## F-43m CdSe(110) on Fm-3m BaS(100)
ML-r²SCAN+rVV10 with HSE06 band edges results
conduction band offset ΔE_c (positive if lower in BaS): -1.11 eV

## magnesium tungstate (110) covered by Sr3Sn2O7 (100)
ML-r²SCAN+rVV10 with HSE06 band edges results
conduction band offset ΔE_c (positive if lower in MgWO4): 0.27 eV

## gallium(II) sulfide (0001) covered by Ag2BaSnS4 (010)
ML-r²SCAN+rVV10 with HSE06 band edges results
conduction band offset ΔE_c (positive if lower in GaS): -0.22 eV

## silicon (100) covered by yttrium oxyfluoride (0001), coincidence cell 2
ML-r²SCAN+rVV10 with HSE06 band edges results
conduction band offset ΔE_c (positive if lower in Si): 1.94 eV

## cubic zinc sulfide (110) covered by barium sulfide (100)
ML-r²SCAN+rVV10 with HSE06 band edges results
conduction band offset ΔE_c (positive if lower in ZnS): -0.31 eV

## BST50 (110) [perovskite (100)] covered by nickel tungstate (120)
ML-r²SCAN+rVV10 with HSE06 band edges results
conduction band offset ΔE_c (positive if lower in BaSrTi2O6): 0.56 eV

## barium orthotitanate (10-1) covered by copper aluminum disulfide (110)
ML-r²SCAN+rVV10 with HSE06 band edges results
conduction band offset ΔE_c (positive if lower in Ba2TiO4): -0.46 eV

## copper indium sulfide (101) covered by bismuth oxychloride (001)
ML-r²SCAN+rVV10 with HSE06 band edges results
conduction band offset ΔE_c (positive if lower in CuInS2): -0.27 eV

## tungsten diselenide (0001) covered by KNdTe2 (0001)
ML-r²SCAN+rVV10 with HSE06 band edges results
remark: 4f levels left out
conduction band offset ΔE_c (positive if lower in WSe2): 1.56 eV

## RbPrSe2 (0001) covered by arsenic telluride (100), coincidence cell 2
ML-r²SCAN+rVV10 with HSE06 band edges results
remark: 4f levels left out
conduction band offset ΔE_c (positive if lower in RbPrSe2): -2.33 eV

## cubic zinc sulfide (110) covered by tungsten diselenide (0001)
ML-r²SCAN+rVV10 with HSE06 band edges results
conduction band offset ΔE_c (positive if lower in ZnS): -0.32 eV

## strontium selenide (100) covered by aluminum phosphate (10-10)
ML-r²SCAN+rVV10 with HSE06 band edges results
conduction band offset ΔE_c (positive if lower in SrSe): 0.38 eV

## ceria (111) covered by tungsten trioxide (001)
ML-r²SCAN+rVV10 with HSE06 band edges results
conduction band offset ΔE_c (positive if lower in CeO2): -2.96 eV

## rhombohedral alumina (0001) covered by lead telluride (100)
ML-r²SCAN+rVV10 with HSE06 band edges results
conduction band offset ΔE_c (positive if lower in Al2O3): -4.89 eV

## P42/mnm MgF2(110) on P-3m1 HfS2(0001)
ML-r²SCAN+rVV10 with HSE06 band edges results
conduction band offset ΔE_c (positive if lower in HfS2): 3.27 eV

## tetragonal lead titanate (100) covered by magnesium fluoride (101)
ML-r²SCAN+rVV10 with HSE06 band edges results
conduction band offset ΔE_c (positive if lower in PbTiO3): 3.19 eV